Estimated by a model fitted to DFT

{"formula": "wurtzite GaN", "case": "first-neighbour pair formed by the Ga vacancy and one Mg atom in place of a host Ga atom", "xc": "ML-HSE06", "binding energy (Fermi level at mid-gap) [eV]": -0.15}
{"formula": "fluorite CaF2", "case": "1NN complex of As substituting for Ca with substitutional Si on the Ca site", "xc": "estimated HSE06", "binding energy associated with As_Ca(-3) + Si_Ca(-2) → As_Ca–Si_Ca(-5) [eV]": 0.95}
{"formula": "silicon", "case": "nearest-neighbor pair of an extra, interstitial carbon atom and substitutional palladium on the silicon sublattice", "xc": "surrogate HSE06", "binding energy evaluated at the conduction band's bottom [eV]": 1.58}
{"formula": "2H-AlN", "case": "substitutional iron on the aluminum sublattice beside carbon in place of one nitrogen atom", "xc": "ML-estimated HSE06", "remark": "shallow levels aren't counted", "ε(+4/+1) above the valence band maximum [eV]": 0.56}
{"formula": "zinc-blende SiGe", "sg": "F-43m", "case": "O_Si-P_Ge pair, an ordered alloy", "xc": "ML-predicted HSE06", "remark": "shallow levels aren't counted", "0/-1 transition level relative to the CBM (downward) [eV]": 0.39}
{"formula": "rutile SnO2", "sg": "P42/mnm", "case": "Se on the O sublattice in the first coordination shell of a vacant Sn site", "xc": "ML-HSE06", "remark": "shallow levels aren't counted", "transition level above valence band (0/-1) [eV]": 2.22}
{"formula": "cuprite Cu2O", "case": "Ga_int(+1)", "xc": "ML-estimated r2SCAN", "diffusion barrier [eV]": 0.52}
{"formula": "monoclinic HfO2", "case": "Lu_Hf substitution paired with P at an O site", "xc": "ML-predicted HSE06", "remark": "shallow levels aren't counted", "+1/0 transition level relative to the CBM (downward) [eV]": 3.03}
{"formula": "BN", "case": "Pt on interstitial sites in charge state +2, hexagonal", "xc": "ML-predicted HSE06", "migration barrier [eV]": 0.63}
{"formula": "3C-SiC", "sg": "F-43m", "case": "Br on C's site next to Na on C's site", "xc": "ML-estimated HSE06", "remark": "shallow levels aren't counted", "ε(+2/+1) referenced to the valence band edge [eV]": 1.65}
{"formula": "β-Ga2O3", "case": "1NN complex of the C interstitial with the Na-on-Ga substitution", "xc": "ML-predicted HSE06", "complex binding energy, Na_Ga(0) + C_i(+2) → Na_Ga–C_i(+2) [eV]": 1.58}
{"formula": "zinc-blende InP", "case": "C on In's site next to Ti on In's site", "xc": "ML-predicted HSE06", "remark": "shallow levels aren't counted", "ε(0/-1) referenced to the valence band edge [eV]": 1.31}
{"formula": "Sc2O3", "sg": "Ia-3", "case": "interstitial zirconium diffusion, bixbyite, charge +4", "xc": "ML-predicted HSE06", "migration barrier [eV]": 2.25}
{"formula": "sphalerite ZnSe", "case": "nearest-neighbour configuration of N on the Se sublattice and Mo on the Zn sublattice", "xc": "ML-HSE06", "remark": "shallow levels aren't counted", "thermodynamic 0/-1 level above the valence band [eV]": 1.82}
{"formula": "bulk 2H-MoS2", "case": "lithium interstitial beside boron at a molybdenum site", "xc": "ML-estimated HSE06", "remark": "shallow levels aren't counted", "ε(-1/-2) referenced to the valence band edge [eV]": 0.68}
{"formula": "quartz-type GeO2", "case": "S at a site normally held by O in the first coordination shell of Zn substituting for Ge", "xc": "estimated HSE06", "binding energy (Fermi level at mid-gap) [eV]": 2.01}
{"formula": "InGaZnO4", "sg": "P2/m", "case": "vacancy of In next to interstitial O, an ordered alloy", "xc": "ML-HSE06", "remark": "shallow levels aren't counted", "transition level above valence band (+1/-1) [eV]": 1.19}
{"formula": "germanium", "case": "Al on Ge's site next to Te on Ge's site", "xc": "ML-predicted HSE06", "binding energy of the neutral pair [eV]": 1.59}
{"formula": "orthorhombic Si2N2O", "case": "complex of tellurium at an oxygen site and an extra, interstitial hydrogen atom", "xc": "ML-estimated HSE06", "binding energy (positive if they attract) (Te_O(0) + H_i(-1) → Te_O–H_i(-1)) [eV]": 0.74}
{"formula": "CuAu-I ordered InGaAs2", "sg": "P-4m2", "case": "Na atom at an interstitial site beside a Sn_Ga substitution, an ordered alloy", "xc": "ML-estimated HSE06", "binding energy (positive if they attract) (between neutral defects) [eV]": -0.29}
{"formula": "zinc-blende GaAs", "sg": "F-43m", "case": "vacancy of Ga next to interstitial F", "xc": "ML-estimated HSE06", "energy released by the reaction v_Ga(-1) + F_i(+1) → v_Ga–F_i(0) [eV]": 1.53}
{"formula": "bulk 2H-WSe2", "case": "1NN complex of a single Mg atom replacing W with K at an interstitial site", "xc": "surrogate HSE06", "binding energy for Mg_W(-2) + K_i(+1) → Mg_W–K_i(-1) [eV]": 0.99}
{"formula": "monoclinic ZrO2", "sg": "P21/c", "case": "first-neighbour pair formed by Te on the O sublattice and the La-on-Zr substitution", "xc": "ML-estimated HSE06", "binding energy (positive if they attract) (Fermi level at mid-gap) [eV]": 0.53}
{"formula": "bixbyite In2O3", "case": "V_In-Co_i complex", "xc": "estimated HSE06", "binding energy (positive if they attract) (between neutral defects) [eV]": 4.15}